Surrogate-model predictions for possibly hypothetical materials (not first-principles results):

When Ti5AlSb3 [P63/mcm] is calculated with ML-r2SCAN meta-GGA (remark: probably metallic, and in good metals electrons carry most of the heat), the minimum lattice thermal conductivity is 1.02 W/m-K. We ran ML-r2SCAN meta-GGA on Sr₂CdAl₆ [P3̄m1, No. 164] (remark: probably metallic, and in good metals electrons carry most of the heat) and found that its minimum lattice thermal conductivity is 0.775 W/m-K. We ran ML-r2SCAN meta-GGA on RhPt₃P₈ [R3̄, No. 148] (remark: probably metallic, and in good metals electrons carry most of the heat) and found that its minimum lattice thermal conductivity is 1.22 W/m-K. We ran ML-r2SCAN meta-GGA on Ni₆Ge₂B [P6̄2m, No. 189] (remark: probably metallic, and in good metals electrons carry most of the heat) and found that its minimum lattice thermal conductivity is 1.37 W/m-K. When LaRu₂In₂B [P4/mmm, No. 123] is calculated with ML-r2SCAN meta-GGA (remark: probably metallic, and in good metals electrons carry most of the heat), the minimum lattice thermal conductivity is 0.91 W/m-K. We ran ML-r2SCAN meta-GGA on Sr₅Hf₂In₃Ga₇Pt₂ [P4̄m2, No. 115] (remark: probably metallic, and in good metals electrons carry most of the heat) and found that its minimum lattice thermal conductivity is 0.516 W/m-K. When Ba₁₀La₂CuAg₂Au₁₀ [C2/m, No. 12] is calculated with ML-r2SCAN meta-GGA (remark: probably metallic, and in good metals electrons carry most of the heat), the minimum lattice thermal conductivity is 0.272 W/m-K. We ran ML-r2SCAN meta-GGA on Y₃PtAl₃Ge₂ [P6̄2m, No. 189] (remark: probably metallic, and in good metals electrons carry most of the heat) and found that its minimum lattice thermal conductivity is 0.86 W/m-K. We ran ML-r2SCAN meta-GGA on Zr₆CrRu₅ [Immm, No. 71] (remark: probably metallic, and in good metals electrons carry most of the heat) and found that its minimum lattice thermal conductivity is 0.95 W/m-K. We ran ML-r2SCAN meta-GGA on Mg8PdSn2 [P4/nmm] (remark: probably metallic, and in good metals electrons carry most of the heat) and found that its minimum lattice thermal conductivity is 0.690 W/m-K. When W₂RuIr₂Fe₅ [Imm2, No. 44] is calculated with ML-r2SCAN meta-GGA (remark: probably metallic, and in good metals electrons carry most of the heat), the minimum lattice thermal conductivity is 1.02 W/m-K. We ran ML-r2SCAN meta-GGA on Ta₅Re₄Cr [P4/mmm, No. 123] (remark: probably metallic, and in good metals electrons carry most of the heat) and found that its minimum lattice thermal conductivity is 0.93 W/m-K. When CaLa₂Ni₂ [Cmmm, No. 65] is calculated with ML-r2SCAN meta-GGA (remark: probably metallic, and in good metals electrons carry most of the heat), the minimum lattice thermal conductivity is 0.381 W/m-K. When Li₆FeI₈ [I4/mmm, No. 139] is calculated with ML-r2SCAN+U, the minimum lattice thermal conductivity is 0.372 W/m-K. When Cu₂ZnSiTe₃S [Cm, No. 8] is calculated with ML-r2SCAN meta-GGA, the minimum lattice thermal conductivity is 0.599 W/m-K. We ran ML-r2SCAN meta-GGA on Sc3Ag4 [I4/mmm] (remark: probably metallic, and in good metals electrons carry most of the heat) and found that its minimum lattice thermal conductivity is 0.726 W/m-K. When GeH6I4Br4O5 [Pnma] is calculated with ML-r2SCAN+rVV10, the minimum lattice thermal conductivity is 0.399 W/m-K. We ran ML-r2SCAN meta-GGA on spinel Ag₂MoO₄ and found that its minimum lattice thermal conductivity is 0.613 W/m-K. When MgCu6Ga6 [I4/m] is calculated with ML-r2SCAN meta-GGA (remark: probably metallic, and in good metals electrons carry most of the heat), the minimum lattice thermal conductivity is 0.814 W/m-K. We ran ML-r2SCAN meta-GGA on Te5Ni4Al [P4/mmm] (remark: probably metallic, and in good metals electrons carry most of the heat) and found that its minimum lattice thermal conductivity is 0.524 W/m-K. We ran ML-r2SCAN meta-GGA on NiAg3Zn4 [P4/mmm] (remark: probably metallic, and in good metals electrons carry most of the heat) and found that its minimum lattice thermal conductivity is 0.729 W/m-K. We ran ML-r2SCAN meta-GGA on Pd₂InF₇ [P1̄, No. 2] and found that its minimum lattice thermal conductivity is 0.685 W/m-K. We ran ML-r2SCAN meta-GGA on RaCa₂Bi₂O₇ [I4/mmm, No. 139] (remark: probably metallic, and in good metals electrons carry most of the heat) and found that its minimum lattice thermal conductivity is 0.90 W/m-K. We ran ML-r2SCAN meta-GGA on Ni₄Rh [I4/m, No. 87] (remark: probably metallic, and in good metals electrons carry most of the heat) and found that its minimum lattice thermal conductivity is 1.37 W/m-K.